Calculated results with some random noise added

Q: What does approximate HSE06 give for the nearest-neighbour configuration of In at a site normally held by Ga and a single Mg atom replacing Ga in hexagonal GaN (remark: a level of In_Ga–Mg_Ga(0) may be missing)?
A: The binding energy of the neutral pair is 0.01 eV.